Calculated results with some random noise added

## wurtzite AlN, complex of hafnium substituting for aluminum and hafnium substituting for aluminum
approximate HSE06 results
binding energy (positive if they attract) (Hf_Al(+1) + Hf_Al(+1) → Hf_Al–Hf_Al(+2)): -0.54 eV

## monoclinic HfO2, 1NN complex of a single Mg atom replacing Hf with one Y atom in place of a host Hf atom
approximate HSE06 results
fixed-charge binding energy (q = -3): -0.76 eV

## h-BN (P63/mmc), Al replacing a B atom paired with C on the B site
approximate HSE06 results
remark: some electrons of Al_B–C_B(-2) may be the host's own; the host may rearrange around Al_B–C_B(-2)
thermodynamic -1/-2 level above the valence band: 5.43 eV

## Si-I, nearest-neighbor pair of a H atom at an interstitial site and a Se_Si substitution
approximate HSE06 results
+1/0 thermodynamic level below the CBM: -0.22 eV

## wurtzite GaN, P-on-N substitution adjacent to the P_N substitutional defect
approximate HSE06 results
+2/0 level, VBM-referenced: 1.27 eV

## β-Ga2O3, single Cl atom replacing O directly beside Li at a site normally held by Ga
approximate HSE06 results
energy released by the reaction Cl_O(+1) + Li_Ga(0) → Cl_O–Li_Ga(+1): 1.53 eV

## α-Al2O3 (R-3c), nearest-neighbour configuration of substitutional La on the Al site and a single Hf atom replacing Al
approximate HSE06 results
location of ε(+1/0) above the valence band edge: 6.51 eV

## 4H-SiC, F on the C sublattice directly beside P occupying one C site
approximate HSE06 results
binding energy (positive if they attract) (F_C(0) + P_C(+1) → F_C–P_C(+1)): 1.2 eV